Machine-learning estimates for materials that may not exist (not simulated directly).

Task: estimate the ML-r2SCAN+rVV10 result for tetragonal SnMgLi4Ba4Te9 [I-42m, #121].
Answer: elastic constant (C66) 17.9 GPa

Task: estimate the ML-r2SCAN+rVV10 result for TmSb [Fm-3m].
Answer: reflectance (650 nm) 40.4 %

Task: estimate the ML-r2SCAN+rVV10 with HSE06 band edges result for Te on Zn's site in MgZn3Te4 [Amm2] (in the growth that favours it most) (remark: further charges may be stable).
Answer: formation energy with Fermi level at valence band top (charge +1) 1.21 eV

Q: What does ML-r2SCAN with HSE06's shift give for non-crystalline Si36.3Zr3.6O21.1N39.1 (remark: a learned potential made the glass; this method failed a lab check)?
A: The refractive index at 633 nm is 1.940.

Q: What does ML-r2SCAN meta-GGA give for orthorhombic AlCuSr2 [Amm2, #38]?
A: The permittivity at 633 nm (ε1) is -5.8.

Task: estimate the ML-r2SCAN meta-GGA result for orthorhombic Sn2YCa [Cmcm, #63].
Answer: plasmonic quality −ε1/ε2 at 633 nm 0.00

Q: What does ML-r2SCAN+rVV10 give for tetragonal Eu2H2IBr [P4mm, #99]?
A: The cohesive energy with spin-orbit coupling is 3.48 eV/atom.

Q: What does ML-r2SCAN shifted to the HSE06 gap give for monoclinic Al2BaC2O8 [C2/c, #15]?
A: The birefringence at 589 nm is 0.052.